Predictions of a model fitted to DFT for materials that may not exist:

Ac2SnI2 (space group R-3m); ML-DFT-HSE06; estimated bandgap 0.74 eV
Gd2W2O9 (gadolinium tungsten oxide) (space group P21/c, no. 14); ML-DFT-HSE06; estimated bandgap 4.60 eV
LiCaPSe4 (space group I41/acd, no. 142); ML-DFT-HSE06; estimated bandgap 2.45 eV
CuHg3S3Br3O2 (space group P-1, no. 2); ML-HSE06+D3; estimated bandgap 2.10 eV